Estimates from a network trained on simulations for materials that may not exist.

With ML-r²SCAN, we obtain for La18Ti5Ge10Pd3 [No. 156] a ħω_p of 1.1 eV.

With ML-r²SCAN, we obtain for W2Zr4Ti3 [No. 2] a ħω_p of 2.6 eV.

Calculations on NbTi2N [No. 166] with ML-r²SCAN yield a ħω_p of 4.2 eV.

Calculations on RuY2Si3 [No. 8] with ML-r²SCAN yield a ħω_p of 2.9 eV.